Estimates for ideal, clean interfaces

1. Fm-3m Cu(110) on Pnma NdGaO3(001): surrogate r²SCAN+rVV10 (remark: this method failed a lab check: work of separation) work of separation W$_{sep}$ 1.37 J/m^2
2. PtSi (011) (Pnma)/Pt$_2$Ge$_3$ (001) (Pnma): surrogate r²SCAN+rVV10 work of separation W$_{sep}$ 2.71 J/m^2
3. AcCl$_3$ (10-10) (P6$_3$/m)/KF (100) (Fm-3m): surrogate r²SCAN+rVV10 work of separation W$_{sep}$ 0.29 J/m^2
4. P63/mmc Hf(0001) on R-3 ZnPtF6(01-12): surrogate r²SCAN+rVV10 (remark: this method failed a lab check: work of separation) work of separation W$_{sep}$ 6.58 J/m^2
5. Pnma Nb2C(100) on Pbam Ti9Se2(010): surrogate r²SCAN+rVV10 work of separation W$_{sep}$ 3.22 J/m^2
6. ScSe (100) (Fm-3m)/LaMg$_2$ (100) (Fd-3m): surrogate r²SCAN+rVV10 work of separation W$_{sep}$ 1.04 J/m^2
7. Ir (001)/WSi-terminated W$_5$Si$_3$ (110) interface: surrogate r²SCAN+rVV10 (remark: this method has passed no lab check, and failed one on pairs that react) work of separation W$_{sep}$ 5.81 J/m^2
8. Sr$_3$SnO (100) (Pm-3m)/Lu$_2$Si$_2$O$_7$ (110) (C2/m): surrogate r²SCAN+rVV10 (remark: this method failed a lab check: work of separation) work of separation W$_{sep}$ 0.96 J/m^2
9. NiSb$_2$ (010) (Pnnm)/MgPSe$_3$ (0001) (R-3): surrogate r²SCAN+rVV10 (remark: this method failed a lab check: work of separation) work of separation W$_{sep}$ 0.26 J/m^2
10. ThTe (110) (Pm-3m)/LaN (100) (Fm-3m): surrogate r²SCAN+rVV10 (remark: this method failed a lab check: work of separation) work of separation W$_{sep}$ 1.68 J/m^2
11. P42/mnm Ti2N(111) on Fdd2 Y3Ge5(011): surrogate r²SCAN+rVV10 work of separation W$_{sep}$ 3.01 J/m^2
12. HgIn (01-12) (R-3m)/ZrB$_2$ (10-11) (P6/mmm): surrogate r²SCAN+rVV10 work of separation W$_{sep}$ 1.82 J/m^2
13. Ag$_2$F (01-11) (P-3m1)/ZnSnSb$_2$ (110) (I-42d): surrogate r²SCAN+rVV10 (remark: this method failed a lab check: work of separation) work of separation W$_{sep}$ 1.18 J/m^2
14. Ta$_3$B$_2$ (111) (P4/mbm)/Nb$_2$B$_3$ (010) (Cmcm): surrogate r²SCAN+rVV10 work of separation W$_{sep}$ 4.65 J/m^2
15. Ca$_3$BiN (110) (Pm-3m)/Rb$_2$Te (110) (Fm-3m): surrogate r²SCAN+rVV10 work of separation W$_{sep}$ 0.5 J/m^2
16. Hf (0001)/Si-terminated Ti$_3$SiC$_2$ (0001) interface: surrogate r²SCAN+rVV10 (remark: this method has passed no lab check, and failed one on pairs that react) work of separation W$_{sep}$ 4.42 J/m^2